In place of calculations or measurements, all entries below give a machine-learned model's estimate of what the named method would yield. Some random noise has been added.

Going by estimated r2SCAN, the energy of segregation (dopant at the optimal interface site minus dopant in the semiconductor) for a single Ru interstitial located at the SiGe(001)/VSi2 boundary (remark: an idealized interface) should be -3.3 eV.
The pairing energy (isolated neutral defects minus neutral pair, positive if bound) that estimated HSE06 assigns to In occupying one Ti site directly beside the Fe interstitial in tetragonal SrTiO3 is 3.12 eV.
The table lists the estimated HSE06 neutral binding energy (referenced to the two isolated neutral defects, positive if pairing is favoured) for a defect pair in SiGe with the Re-on-Si substitution next to an interstitial Sc atom as about 2.1 eV.
The table lists the estimated r2SCAN dopant segregation energy for a single C interstitial placed at the ZrMo2 (relaxed from COD 1522745)-on-Si(110) interface (remark: an idealized interface) as -2.17 eV.
Checked the estimated r2SCAN relaxed adhesion energy (work per area to split the interface, minimized over which surface keeps the impurity) for Rh(111) on calcite-type CaCO3(10-14) with B at 7.5 atoms per nm² where the two meet (remark: not checked against measurements) and got 0.6 J/m2.
As for a single Se3V defect in germanium with a single B interstitial attached (remark: all defects neutral), the interstitial-to-cluster binding energy with estimated HSE06 comes out at about 1.12 eV.
Method: estimated HSE06; property: pair binding energy (neutral charge states, negative if unbound); structure: the nearest-neighbour configuration of a substitutional Ba atom and an extra Hf atom between lattice sites in Ge (Fd-3m); value: 2.4 eV.
